Predictions of a model fitted to DFT for possibly hypothetical materials (not simulated directly):

With ML-r²SCAN, we obtain for rhombohedral Pt₈Ir₂Co₆CrV₂ (R-3) a heat of formation of -0.23 eV/atom. Calculations on a pair of Cr_Mg and Mg_Cr antisite defects in cubic Cr₂MgSe₄ (Fd-3m) (charge: 0) with ML-r²SCAN yield an energy cost of swapping two nearby atoms of 1.67 eV. With ML-r²SCAN, we obtain for the (001) surface of K2ZnO2 (I4/mmm) an ionisation energy of 2.96 eV. Calculations on the LaB₆–CdTe (001) interface with ML-r2SCAN with HSE06 band edges (remark: this method failed a lab check) yield a Schottky barrier to the conduction band of 0.31 eV. Calculations on the Re (0001)–monolayer PtTe₂ interface with ML-r2SCAN+rVV10 with HSE06 band edges (remark: this method failed a lab check) yield a Schottky barrier to the conduction band of 0.92 eV. Calculations on the RhGa–SiGe (110) interface with ML-r2SCAN with HSE06 band edges (remark: this method failed a lab check) yield a Schottky barrier to the conduction band of 0.75 eV. With ML-r2SCAN+rVV10, we obtain for melt-quenched amorphous Sn₀.₅₆Lu₀.₃Hf₀.₁₄Ox (remark: a learned potential made the glass) a formation energy relative to the pure elements of -2.58 eV/atom. Calculations on tetragonal Pt₃KSi (P4mm) with ML-PBEsol yield an electrical resistivity at 300 K of 11.7 micro-ohm cm. With ML-r²SCAN, we obtain for orthorhombic Fe₄Ga₄CrSi₃ (Amm2) a heat of formation of -0.13 eV/atom. With ML-r²SCAN, we obtain for a (013)-oriented orthorhombic Zr₂Se₃ surface (Fddd) a work function φ of 4.03 eV. With ML-r²SCAN, we obtain for Mn2ZnNi2O3 (R3) a heat of formation of -1.18 eV/atom. Calculations on In0.1875Al0.8125As0.75P0.25/Al0.3125Ga0.6875As on GaAs(001) with ML-HSE06+SOC (remark: this method failed a lab check) yield a ΔEv (In₀.₁₈₇₅Al₀.₈₁₂₅As₀.₇₅P₀.₂₅ relative to Al₀.₃₁₂₅Ga₀.₆₈₇₅As) of -0.35 eV. With ML-r²SCAN, we obtain for LaSiAs3 (Pbca) a bare plasma frequency ωpl of 2.72 eV. Calculations on Ca3HgN (Imma) with ML-HSE06 yield an estimated electronic band gap of 0.00 eV. With ML-r²SCAN, we obtain for Ta2NbRh (Ama2) a bare plasma frequency ωpl of 3.82 eV. With ML-r2SCAN+rVV10, we obtain for monoclinic LaTeSO₆ (C2/m) an effective mass of holes of 6.0 m_0. With ML-r²SCAN, we obtain for monoclinic Ta₅Ge₂AsRhC₂ (P2/m) a direction-averaged coefficient of linear thermal expansion (CLTE) at room temperature of 6.9 ppm/K. With ML-r²SCAN, we obtain for melt-quenched amorphous Ta-Si-La-O-N (cation ratio Ta:Si:La = 50:33:17, N/(N+O) = 0.16) (remark: a learned potential made the glass) an estimated bandgap with tail states of 3.04 eV. With ML-r2SCAN+rVV10, we obtain for monoclinic Se₇WSb₂₄Te₄₈ (Cm) an estimated electronic band gap of 0.11 eV. With ML-r2SCAN+rVV10, we obtain for the ilmenite-type MgTiO₃ (0001)/Hf (0001) interface (remark: this method failed a lab check) a W_sep of 2.38 J m-2. Calculations on cubic Cr₂Zr (Fd-3m) with ML-PBEsol yield an electrical resistivity at 300 K of 35.9 micro-ohm cm. With ML-r2SCAN+rVV10, we obtain for melt-quenched amorphous ZrSrHfOx (Zr:Sr:Hf = 85:9:6) (remark: a learned potential made the glass) a Young's modulus of elasticity of 129 GPa. Calculations on melt-quenched amorphous La-Si-O-N (cation ratio La:Si = 58:42, N/(N+O) = 0.18) with an ML model of a learned potential yield a ρ_mass of 5.07 g/cc. Calculations on the Se_Te defect in cubic cadmium telluride (CdTe) (F-43m) (in the growth that favours it most) with ML-r2SCAN+rVV10 with HSE06 band edges (remark: further charges may be stable) yield a formation energy with the Fermi level at midgap of 0.06 eV. With ML-HSE06, we obtain for triclinic In₁₆SiGe₃Se₃₂ (P-1) an estimated electronic band gap of 1.44 eV. Calculations on a neutral O vacancy in PbFeNpO6 (P-31c) (O-rich) with ML-r2SCAN+U yield a formation enthalpy of 2.58 eV. Calculations on an amorphous SiO₂/HfO₂ gate stack with 75% Ce–25% Sc oxide dipole layer with ML-r²SCAN (remark: a learned potential made the glass; this method failed a lab check; the HfO2 is largely crystalline) yield a Vth shift of -0.438 V. With ML-r2SCAN+rVV10, we obtain for triclinic C₂₀H₂₀CrMo₂O₈ (P-1) a heat of formation of -0.34 eV/atom. With ML-r2SCAN+rVV10, we obtain for monoclinic HgRb₂P₂S₆ (P2₁/c) an electron effective mass of 0.74 m_0. With ML-r²SCAN, we obtain for La2Pt4AuP3 (P-4m2) a bare plasma frequency ωpl of 3.72 eV. Calculations on melt-quenched amorphous Ge–Te–Se (32 at.% Ge, 24 at.% Te and 44 at.% Se) with ML-HSE06 (remark: a learned potential made the glass) yield an estimated electronic band gap ignoring tail states of 1.73 eV. Calculations on trigonal Hf₅O₂N₅ (P-3) with ML-r²SCAN yield an estimated electronic band gap of 0.00 eV.